Estimated by a model fitted to DFT

According to ML-HSE06, C on N's site next to interstitial Be in wurtzite AlN [P63mc] (remark: shallow levels aren't counted) has a ε(+1/-1) referenced to the valence band edge of 4.74 eV. At the ML-predicted HSE06 level, manganese substituting for molybdenum paired with a P_Mo substitution in 2H-MoS2 [P63/mmc] shows a binding energy (positive if they attract) (Fermi level at mid-gap) of 0.13 eV. At the ML-predicted HSE06 level, a defect pair of an oxygen vacancy and vanadium at an interstitial site in alpha-quartz silica shows a binding energy Eb for (V_{O}-vanadium_{i}) (q = -1) from V_{O} (q = 0) + vanadium_{i} (q = -1) (positive if bound) of 1.31 eV. According to estimated HSE06, the nearest-neighbour pair of the Al-on-Zn substitution and substitutional P on the Te site in ZnTe [F-43m] has a binding energy with pair and constituents neutral of 2.91 eV. At the surrogate r2SCAN level, Zr_Ga with a neighbouring V_Ga [-2] in GaP (zinc-blende) shows a diffusion barrier of 2.16 eV. According to ML-HSE06, the nearest-neighbour configuration of an extra Cu atom between lattice sites and the Ge_Zr substitutional defect in monoclinic ZrO2 (remark: shallow levels aren't counted) has a transition level above valence band (+2/+1) of 2.44 eV. According to ML-estimated HSE06, a nearest-neighbor pair of Ti replacing a Zn atom and a Cu atom occupying a Zn site in wurtzite ZnO [P63mc] (remark: shallow levels aren't counted) has a transition level above valence band (+2/+1) of 1.84 eV. According to ML-estimated HSE06, Li on Al's site next to N on O's site in θ-Al2O3 [C2/m] (remark: shallow levels aren't counted) has a -2/-3 thermodynamic level (from VBM) of 4.38 eV. According to ML-predicted HSE06, interstitial W atoms, q = 0 in bixbyite Sc2O3 has a migration barrier of 2.16 eV. At the ML-estimated HSE06 level, the 1NN complex of Sn on the Si sublattice with a vacancy on the N sublattice in beta-Si3N4 [P63/m] (remark: shallow levels aren't counted) shows a E(+1/0) − E_VBM of 2.56 eV. According to ML-estimated HSE06, Al on Zn's site next to Sb on Ga's site in crystalline InGaZnO4, with Ga and Zn ordered in rows has a binding energy (positive if they attract) (Al_Zn(+1) + Sb_Ga(+2) → Al_Zn–Sb_Ga(+3)) of -0.62 eV. At the ML-predicted HSE06 level, an interstitial N atom adjacent to an interstitial Be atom in hexagonal La2O3 shows a defect-pair binding energy for Be_i(+2) + N_i(+2) → Be_i–N_i(+4) of -0.26 eV. At the ML-estimated HSE06 level, a single Nb atom replacing C immediately neighbouring one Co atom in place of a host C atom in cubic diamond (C) shows a binding energy, neutral complex from neutral partners of 3.08 eV. At the estimated r2SCAN level, vacancy-mediated N_Co (V_Co partner) in Co (hcp) shows a migration barrier of 0.96 eV. At the surrogate HSE06 level, N on O's site next to interstitial Na in β-Ga2O3 (remark: shallow levels aren't counted) shows a +1/0 ionization level above the VBM of 1.92 eV. At the surrogate HSE06 level, the Li_i defect in the first coordination shell of substitutional N on the Si site in silicon (remark: shallow levels aren't counted) shows a +1/0 level, VBM-referenced of 0.01 eV. At the ML-HSE06 level, Ca on Mg's site next to N on O's site in B1 MgO (remark: shallow levels aren't counted) shows a E(+4/+3) − E_VBM of 0.06 eV. According to estimated HSE06, an interstitial Fe atom immediately neighbouring Nb on the Ge sublattice in germanium has a fixed-charge binding energy (q = 0) of 0.62 eV. At the ML-HSE06 level, Ni in place of one Cu atom beside a Na atom occupying a Cu site in cuprite (Cu2O) shows a binding energy (positive if they attract) (between neutral defects) of 0.14 eV. According to ML-predicted HSE06, a complex of Ge at a Ga site and substitutional Mn on the Ga sublattice in wurtzite GaN has a binding energy (positive if they attract) (Ge_Ga(+1) + Mn_Ga(-1) → Ge_Ga–Mn_Ga(0)) of 0.52 eV. At the ML-HSE06 level, an extra Be atom between lattice sites adjacent to the Ti-on-C substitution in 4H-SiC shows a charge-conserving binding energy for Ti_C(-1) + Be_i(0) → Ti_C–Be_i(-1) of 0.96 eV. At the ML-HSE06 level, interstitial Hf and Si substituting for Hf side by side in monoclinic HfO2 (remark: shallow levels aren't counted) shows a location of ε(0/-1) above the valence band edge of 5.04 eV. According to ML-predicted r2SCAN, vacancy-mediated Li_B (V_B partner) in the -5 charge state in BN [F-43m] (zinc-blende) has a diffusion barrier of 2.95 eV. At the surrogate HSE06 level, the +2 state of C(i) in quartz-type GeO2 shows a rate-limiting migration barrier of 1.26 eV.